Estimated by a model fitted to DFT

Calculations on the 1NN complex of one P atom in place of a host Hf atom with one C atom in place of a host O atom in monoclinic HfO2 with surrogate HSE06 (remark: shallow levels aren't counted) yield a transition level above valence band (-1/-3) of 4.94 eV.
Calculations on Sr in place of one Zr atom paired with an extra, interstitial C atom in m-ZrO2 with ML-HSE06 (remark: shallow levels aren't counted) yield a position of the -3/-4 level above the VBM of 4.15 eV.
Calculations on the nearest-neighbour pair of Cd on the Ge sublattice and a single Na atom replacing Ge in argutite (GeO2) with estimated HSE06 (remark: shallow levels aren't counted) yield a transition level above valence band (+1/0) of 0.62 eV.
With ML-predicted HSE06, we obtain for the first-neighbour pair formed by an extra K atom between lattice sites and one Mn atom in place of a host La atom in hexagonal La2O3 [P-3m1] (remark: shallow levels aren't counted) a transition level above valence band (-1/-2) of 4.74 eV.
With ML-predicted HSE06, we obtain for the nearest-neighbour configuration of B substituting for Zn and Mn at an interstitial site in zinc-blende ZnSe [F-43m] (remark: shallow levels aren't counted) a ε(+2/+1) − E_V of 1.5 eV.
Calculations on a nitrogen atom occupying a carbon site beside potassium at a carbon site in 4H-SiC with ML-HSE06 (remark: shallow levels aren't counted) yield a thermodynamic charge transition level (+4/+3) from the valence band of 0.17 eV.
Calculations on F on As's site next to I on As's site in cubic BAs [F-43m] with ML-HSE06 (remark: shallow levels aren't counted) yield a ε(+1/0) − E_V of 0.98 eV.
Calculations on a complex of a vacancy left by a missing Mg atom and interstitial Mn at nearest-neighbour separation in MgO [Fm-3m] with ML-HSE06 (remark: shallow levels aren't counted) yield a ε(+1/0) referenced to the valence band edge of 2.68 eV.